Learned estimates of DFT results for possibly hypothetical materials (not simulated directly):

Crystal  Symmetry  Case  Method  Remark  Result
C21H23NO5Se  P1  -  ML-r2SCAN+rVV10  -  hole mass 11.9 m_0
bilayer CuTeBr  -  -  ML-r2SCAN+rVV10  this method failed a lab check  W_sep 0.318 J m⁻²
PtPb4 on Si(110)  -  -  ML-r2SCAN with HSE06 band edges  this method failed a lab check  barrier height Φ_Bn 0.67 eV
HfOs on Si(001), with segregated Er  -  -  ML-r2SCAN with HSE06 band edges  this method failed a lab check; 4f levels left out  barrier height Φ_Bn 0.25 eV
C17H12Cl2FeO  P-1  -  ML-r2SCAN+rVV10  -  CBM effective mass 9.5 m_0
amorphous Hf0.48Mg0.27Zr0.25O1.73  -  -  ML-r2SCAN  a learned potential made the glass  ε_s 18.9
NaAl5ZnGaN7  Pnc2  -  ML-r2SCAN  without LO-TO splitting  top zone-centre optical mode 821 1/cm
magnesium platinum oxide Mg2Pt3O8  R-3m  oxygen-site vacancy (VO)  ML-r2SCAN with HSE06 band edges  further charges may be stable  E(0/−) - E_VBM 1.95 eV
NaH27C19O15  Pc  -  ML-HSE06  -  high-frequency dielectric constant 2.50
Al5Fe2B6Mo3O24  P21  -  ML-HSE06  -  high-frequency dielectric constant 3.72
Nb3Ga intermetallic  Pm-3n  -  ML-r2SCAN  -  modulus of rigidity 39.6 GPa
chromium silicide Cr2Si  P63mc  -  ML-r2SCAN  -  estimated band gap 0.00 eV
K3LuCl6  R-3  -  ML-r2SCAN+rVV10  -  CBM effective mass 0.71 m_0
TaNi2 in contact with AlN (0001)  -  -  ML-r2SCAN  -  areal energy density of the interface 2.56 J m⁻²
Ge2ScPaSe6  R3  -  ML-r2SCAN+rVV10  -  CBM effective mass 18.5 m_0
CaRu2GaN  Cmcm  -  ML-r2SCAN  -  E_form -0.47 eV per atom
Al8Ge  I4/mmm  (301) surface  ML-r2SCAN  -  workfunction 4.15 eV
PbB2S4  P21/c  -  ML-r2SCAN, without spin-orbit coupling, over all directions  -  CBM effective mass 0.89 m_0
Zn2Ni2Mo3P5Pd3  P-62m  -  ML-r2SCAN  -  ρ(300 K) 75 μΩ cm
K4Ca4V2Pt3Rh3  Pmm2  -  ML-r2SCAN  -  E_form -0.36 eV per atom
sodium titanium molybdenum oxide Na2TiMoO6  C2  molybdenum-on-titanium antisite defect (MoTi), in the growth regime where the defect forms most readily  ML-r2SCAN with HSE06 band edges  further charges may be stable  E_form (E_F at midgap) -1.51 eV
Na2CoSe2  Ibam  Se on Co's site  ML-DD-RSH-CAM  further charges may be stable  E(0/−) - E_VBM 2.07 eV
MgAlBO4  P21  -  ML-r2SCAN  -  average lattice thermal conductivity κ_L at 300 K without isotope scattering (Boltzmann transport equation, r2SCAN) 10.7 W/m-K
tantalum sulfide Ta4S5  I4/m  -  ML-r2SCAN, quasi-harmonic to first order  -  mean linear thermal expansion coefficient at 300 K from r2SCAN 7.7 10⁻⁶/K
barium lead sulfide BaPb4S5  Immm  (0 0 1) face  an ML model of the study of adsorption in HSE06+D4 (starting from r2SCAN's structures)  -  CO adsorption energy (HSE06+D4) -0.23 eV
lead zinc titanium oxide Pb7ZnTi12O32  Cm  -  ML-HSE06+D3  -  E_form -2.60 eV per atom
ordered BeGeAs0.5P1.5  C2  carbon dopant on an arsenic site (CAs), in the growth regime where the defect forms most readily  ML-r2SCAN with HSE06 band edges  further charges may be stable  E_form (E_F at midgap) 1.88 eV
CuFe2O4H  R-3m  copper-on-hydrogen antisite defect (CuH)  ML-HSE06  further charges may be stable  E(+/0) - E_VBM 0.42 eV
InGeSb  Pbcn  -  ML-PBEsol  -  bulk modulus 46.4 GPa
cesium terbium gadolinium fluoride Cs2TbGdF8  P3m1  (01-11) face  ML-r2SCAN  -  E_surf 0.34 J m⁻²
La3IrPd intermetallic  C2/m  (2 0 -1) face  ML-r2SCAN  -  E_surf 0.67 J m⁻²
1L-MoSSe (S side down)/Ga (010)  -  -  ML-r2SCAN+rVV10 with HSE06 band edges  this method failed a lab check  barrier height Φ_Bn 0.42 eV